Surrogate-model predictions for materials that may not exist (not calculations).

ML-r²SCAN+rVV10 with HSE06 band edges run on Fm3̄m RbI (100) deposited on I4̄2d AgGaSe₂ (101) finished: conduction band offset (RbI relative to AgGaSe₂) = 2.21 eV
ML-r²SCAN+rVV10 with HSE06 band edges run on Pna2₁ MgSiN₂ (100) deposited on F4̄3m SiC (111)B finished: conduction band offset (MgSiN₂ relative to SiC) = 2.01 eV
ML-r²SCAN+rVV10 with HSE06 band edges run on Pmc2₁ AlInN₂ (100) [wurtzite (11-20)] deposited on P4mm BaTiO₃ (110) finished: conduction band offset (AlInN₂ relative to BaTiO₃) = 1.18 eV
ML-r²SCAN+rVV10 with HSE06 band edges run on R-3m Al4C3(0001) on R-3c Fe2O3(01-12) finished: conduction band offset (Al₄C₃ relative to Fe₂O₃) = 0.26 eV